Machine-learning estimates for materials that may not exist (not first-principles results).

tetragonal BaNaSeF (102) (space group P4/nmm), from the bulk band edges
functional: ML-r²SCAN
electron affinity (EA): 1.25 eV